# Neural-network predictions for materials that may not exist (not calculations)

Compound; Symmetry; System; Theory; Isotopically pure average lattice thermal conductivity at 300 K (r2SCAN, BTE) [W/(m K)]
SnZn2MgP2Se2; P-4m2; temperature: 300; ML-DFT (r2SCAN); 17.8